Si16O31 in P312 by ML-r2SCAN and r2SCAN+rVV10 -> static dielectric constant κ 4.42
Na3Ti2B3WO13 in Cm by ML-DFT (r2SCAN) -> static dielectric constant κ 17.5
KAsO2N2H4 in P43212 by ML-DFT (r2SCAN) -> static dielectric constant κ 5.30
CrNa2O4 in R-3 by ML-DFT (r2SCAN) -> static dielectric constant κ 5.33
InOF in P4/nmm by ML-r2SCAN and HSE06 -> static dielectric constant κ 12.5
Mo2Cu3LaC4O6 in P-1 by ML-r2SCANh -> static dielectric constant κ 13.2
La2LiCsS4 in Cmcm by ML-r2SCAN and r2SCAN+rVV10 -> static dielectric constant κ 12.6
Sr2Sb2O5 in Ima2 by ML-r2SCANh -> static dielectric constant κ 14.1
Ba14Ca2HfTi3O24 in R32 by ML-PBEsol+U -> static dielectric constant κ 27.8
Na2CuHgF6 in P21/c by ML-r2SCAN+U and HSE06 -> static dielectric constant κ 7.8
YSO4Cl in P21/c by ML-r2SCAN and HSE06 -> static dielectric constant κ 9.1
RbSr3Gd(PO4)3F in P-3 by ML-r2SCAN and HSE06 -> static dielectric constant κ 9.6